Surrogate-model predictions for materials that may not exist.

- triclinic Nb₂Ga₂SeS₃ (P1̄, No. 2): ML-r2SCAN+rVV10 B_0 55 GPa
- phenakite-type lithium selenate: ML-r2SCAN B_0 47.8 GPa